Surrogate-model predictions

{"compound": "Pd3Sn (111) [Pm-3m] on top of RhSi (111) [P2_13]", "method": "ML-estimated r²SCAN+rVV10", "work of separation [J/m²]": 3}
{"compound": "Pm-3m VRh3(110) on Fd-3m PrPt2(111)", "method": "ML-estimated r²SCAN+rVV10", "work of separation [J/m²]": 4.1}
{"compound": "Pd (110) [Fm-3m] on top of AgCu2PS4 (110) [Pmn2_1]", "method": "ML-estimated r²SCAN+rVV10", "remark": "this method failed a lab check: work of separation", "work of separation [J/m²]": 1.6}
{"compound": "Ti (0001) [P6_3/mmc] on top of ZnWO4 (010) [P2/c]", "method": "ML-estimated r²SCAN+rVV10", "remark": "this method failed a lab check: work of separation", "work of separation [J/m²]": 3.3}
{"compound": "Hf(0001) on Nb2C(01−11) (anti-CdI2 structure)", "method": "ML-estimated r²SCAN+rVV10", "remark": "this method has passed no lab check, and failed one on pairs that react", "work of separation [J/m²]": 4.1}
{"compound": "ZrB12 (111) [Fm-3m] on top of Hf2Ge (112) [I4/mcm]", "method": "ML-estimated r²SCAN+rVV10", "work of separation [J/m²]": 5}
{"compound": "P4/mmm Ba2Nb5O9(001) on P4/nmm NdOCl(001)", "method": "ML-estimated r²SCAN+rVV10", "remark": "this method failed a lab check: work of separation", "work of separation [J/m²]": 0.9}
{"compound": "ZrGe2 (010) [Cmcm] on top of InGaP2 (100) [P-4m2] [zincblende (110)]", "method": "ML-estimated r²SCAN+rVV10", "remark": "this method failed a lab check: work of separation", "work of separation [J/m²]": 1.8}
{"compound": "Bi2Se3 (0001) [R-3m] on top of ZnGeO3 (0001) [R-3]", "method": "ML-estimated r²SCAN+rVV10", "work of separation [J/m²]": 0.4}
{"compound": "PrPt2 (111) [Fd-3m] on top of MoO2 (10-1) [P2_1/c]", "method": "ML-estimated r²SCAN+rVV10", "work of separation [J/m²]": 3}
{"compound": "AuI (001) [P4_2/ncm] on top of HfPdSn (100) [F-43m]", "method": "ML-estimated r²SCAN+rVV10", "work of separation [J/m²]": 1}
{"compound": "V6Si5 (010) [Ibam] on top of CuSe2 (010) [Pnnm]", "method": "ML-estimated r²SCAN+rVV10", "work of separation [J/m²]": 2.9}